The following values are all machine-learning estimates of the named functional's results, rather than calculations or measurements. Some random noise has been added.

For the impurity-modified work of separation of an interface holding 6.7e14 Al atoms per square centimetre between Rh(111) and La2SiO5(100) (X1 oxyorthosilicate structure) (remark: not checked against measurements), estimated r2SCAN yields 1.07 J/m2.
In this work, the interface segregation energy (referenced to the dopant inside the semiconductor, negative if the best interface site attracts it) for an interface between Ir2Si and Si(111) containing the S-on-Si substitution (remark: an idealized interface) at the estimated r2SCAN level is about -2.2 eV.
Based on estimated HSE06, the pair binding strength (energy by which the neutral pair lies below its separate neutral constituents) for a pair of adjacent defects in Si (Fd-3m) comprising one Ca atom in place of a host Si atom and an extra H atom between lattice sites is estimated at 2.5 eV.
Estimated r2SCAN puts the segregation energy (final minus initial energy as the dopant leaves the semiconductor interior for the best interface site) for Ru at an interstitial site at the Pd/Si(001) interface (remark: an idealized interface) at about -1.80 eV.
For the Cl_i defect at the junction of TaSn2 and SiGe(001) (remark: an idealized interface), we find the estimated r2SCAN best-site segregation energy (interface minus semiconductor interior) to be -2.7 eV.
The predicted relaxed work of adhesion for an interface holding a sheet density of 8.9e14 S atoms per cm² between Rh(001) and CaF2(111) (fluorite structure) (remark: this method failed a lab check: a work of adhesion's change between two substrates), using estimated r2SCAN+rVV10, is 0.47 J/m2.
Question: For the interface between Nb(110) and SrO-ended cubic perovskite-type SrTiO3(001) containing 10.5 atoms of Mg per square nanometre (remark: not checked against measurements), what is the relaxed film-substrate work of separation in estimated r2SCAN? Answer: about 0.69 J/m2.
Checked the estimated HSE06 pair binding strength (energy by which the neutral pair lies below its separate neutral constituents) for the nearest-neighbour pair of an interstitial Hf atom and substitutional S on the N site in Si3N4 (P63/m) and got 0.4 eV.
Going by estimated r2SCAN, the relaxed separation work for rock salt-type MgO(110) coated with W(110), with Mg at a dose of 1.3e15 cm^-2 at the boundary (remark: not checked against measurements) should be 1.5 J/m2.
Evaluating the association energy (energy released on pairing, with all species neutral) for the Al_Si substitutional defect and N at an interstitial site in adjacent positions in the SiO2 lattice with estimated HSE06 gives 1.57 eV.
The estimated r2SCAN functional places the segregation energy per atom (most stable interface position minus a position inside the semiconductor) for Zn on the Si sublattice at the boundary between Si(001) and a film of Pb (remark: an idealized interface) at -1.4 eV.
At the estimated HSE06 level, the incremental binding energy (separate cluster and interstitial minus the combined complex, all neutral) for one H atom in an interstitial position bound to the vacancy-dopant cluster B4V in Ge (Fd-3m) is 3.3 eV.
